Estimates for ideal, clean interfaces

Within ML-r²SCAN+rVV10, the silicon nitride (10−10) (β-silicon nitride type)–tin(100) interface (remark: this method failed its lab check) is found to have a work of separation of 1.04 J/m^2.
Within ML-r²SCAN+rVV10, a calcium zirconate (010) (Pnma)/strontium pyroniobate (010) (Cmc2₁) stack is found to have a work of separation of 0.99 J/m^2.
Within ML-r²SCAN+rVV10, a PdHg(111) (P4/mmm)/iron monosilicide (110) (P2₁3) stack (remark: this method failed a lab check: work of separation) is found to have a work of separation of 2.89 J/m^2.
a Nb₃S₄(10-10) (P6₃/m)/magnesium antimonate (001) (P4₂/mnm) stack was studied in ML-r²SCAN+rVV10 (remark: this method failed a lab check: work of separation), where its work of separation equals 2.19 J/m^2.
Within ML-r²SCAN+rVV10, Fm-3m ZrB12(111) on Pm-3m PrHg(111) is found to have a work of separation of 3.45 J/m^2.
Within ML-r²SCAN+rVV10, a trinickel phosphide (101) (I-4)/titanium digermanide (001) (Fddd) stack is found to have a work of separation of 3.16 J/m^2.
Within ML-r²SCAN+rVV10, a Ru₇B₃(0001) (P6₃mc)/PtCoO₂(0001) (R-3m) stack is found to have a work of separation of 5.64 J/m^2.
an Ag₃Sn(100) (Pmmn)/ThIr₅(0001) (P6/mmm) stack was studied in ML-r²SCAN+rVV10, where its work of separation equals 3.55 J/m^2.
a Pt₆Si₅(001) (P2₁/m)/hafnium ditelluride (0001) (P-3m1) stack was studied in ML-r²SCAN+rVV10, where its work of separation equals 0.83 J/m^2.
Within ML-r²SCAN+rVV10, the wurtzite-structured gallium nitride (10−10)–lanthanum(001) interface (remark: this method failed its lab check) is found to have a work of separation of 2.42 J/m^2.
Within ML-r²SCAN+rVV10, an YPt₂(110) (Fd-3m)/Nb₅Te₄(110) (I4/m) stack is found to have a work of separation of 1.72 J/m^2.
a tantalum disulfide (0001) (P6₃/mmc)/Y₅Ge₃(0001) (P6₃/mcm) stack was studied in ML-r²SCAN+rVV10, where its work of separation equals 2.43 J/m^2.